These notes report only estimates from a machine-learned model of what the named methods would give, not calculations or measurements. Some random noise has been added.

For reference, the estimated HSE06 interstitial binding energy (relative to the existing neutral cluster and a distant neutral interstitial, positive if bound) for an extra vanadium atom between lattice sites held at a vacancy with one S on neighbouring lattice sites in diamond cubic silicon is 2.9 eV.
Note that the estimated r²SCAN+rVV10 impurity-modified work of separation for Co(0001) on SrO-terminated SrTiO3(001) (cubic perovskite type) with 5.3e14 atoms/cm² of B where the two meet (remark: this method failed a lab check: a work of adhesion's change between two substrates) is 2.77 J/m².
The predicted binding energy E$_{b}$ (energy released on pairing) for neutral pair from neutral constituents for the Ba–Ta complex (Ba$_{Ga}$–Ta$_{i}$) in wurtzite gallium nitride (P6$_{3}$mc), using estimated HSE06, is 3.8 eV.
The estimated r²SCAN+rVV10 relaxed separation work for Ga(010) on WSi2(101) (molybdenum disilicide type) with 9.9e14 O atoms per square centimetre where the two meet (remark: this method has passed no lab check, and failed one on pairs that react) is about 1.31 J/m².
Estimated binding energy of the added interstitial for diamond cubic elemental silicon containing an interstitial Mn atom attached to a single Sb3V defect (remark: all defects neutral) (estimated HSE06): 2.0 eV.
Within estimated r2SCAN, the dopant segregation energy (best interface site relative to the semiconductor interior, negative if the interface is preferred) for amorphous Ta0.7Ga0.3O2.2 on Si(100) with one Nb atom in an interstitial position at the interface (remark: an idealized interface; a learned potential made the glass) comes to about -0.43 eV.
In the estimated HSE06 description of the complex formed by N at the Se position and a Sc interstitial defect in cubic zinc(II) selenide, the E_b for neutral defects (isolated defects minus complex) is about 3.66 eV.
Estimated r2SCAN predicts the dopant segregation energy (best interface site relative to the semiconductor interior, negative if the interface is preferred) for one F atom in an interstitial position at the buried interface of PtGe2-covered Ge(100) (remark: an idealized interface) to be -0.5 eV.
Density functional theory with estimated HSE06 puts the capture energy (drop in energy on adding one neutral interstitial to the neutral cluster) for diamond-cubic Ge containing Nb at an interstitial site attached to the Sb3V complex at 1.9 eV.
Property: Eb for neutral defects (positive = bound); system: Au on Si's site next to interstitial B in diamond cubic Si (Fd-3m); estimated HSE06 value: 1.9 eV.
For reference, the estimated HSE06 neutral complex binding energy for one Co atom adsorbed on the sheet and substitutional Na on the W site side by side in WSe2 monolayer is 2.7 eV.
The estimated r2SCAN number for the best-site segregation energy of an extra Ni atom between lattice sites at the Ge(110) face beneath a layer of Ni3Si (remark: an idealized interface) is about -1.89 eV.
Going by estimated HSE06, the pair binding energy (neutral pair from neutral constituents, isolated defects minus complex) for a vacancy of As next to Ge on B's site in cubic BAs (F-43m) should be 3.15 eV.
If you need the work of adhesion (energy per area to part the interface into relaxed surfaces, leaving the impurity where the energy is lower) for the Ag(001)/IrO2(101) (rutile type) interface after the addition of a sheet density of 8.2e14 H atoms per cm² (remark: this method has passed no lab check, and failed one on pairs that react), estimated r²SCAN+rVV10 gives 1.2 J/m².
What does estimated HSE06 give for the association energy (neutral pair from neutral constituents, positive = bound) of Bi at the Ge position next to C at the Ge position in zinc-blende Si0.5Ge0.5 (an ordered alloy)? 0.5 eV.
The estimated HSE06 result for the association energy for neutral defects (positive if bound) of a vacancy of Hf next to interstitial Mn in monoclinic HfO2 (P21/c) is about 9.3 eV.
Method: estimated r²SCAN+rVV10; property: relaxed interfacial work of separation; structure: the Ag(111)/PtCoO2(01-12) (delafossite type) junction incorporating 1.0e15 Cr atoms per square centimetre (remark: this method has passed no lab check, and failed one on pairs that react); value: 2.42 J/m².
